Surrogate-model predictions

compound  theory  work of interfacial separation [J/m^2]
HfTe2 (0001) on top of Mo5Si3 (100)  ML-predicted r2SCAN+rVV10  1.03